{"compound": "amorphous CaO on top of 4H-SiC", "method": "ML-r²SCAN with hybrid band edges", "remark": "a learned potential made the glass; this method failed a lab check", "conduction band discontinuity (insulator relative to the semiconductor) [eV]": -0.60}
{"compound": "amorphous S67W23Ge10 oxide", "method": "ML-r²SCAN", "remark": "a learned potential made the glass", "static dielectric constant ε_0": 7.45}
{"compound": "amorphous Sb49W17Te30S4", "method": "ML-r²SCAN with HSE06's shift", "remark": "a learned potential made the glass; this method failed a lab check", "predicted optical band gap E_g from the Tauc plot [eV]": 0.70}
{"compound": "ZnScGaO4", "space_group": "R3m", "system": "Zn migration by the vacancy mechanism, charge: 2, path: the easiest", "method": "ML-r²SCAN on a learned potential's paths", "diffusion barrier [eV]": 0.93}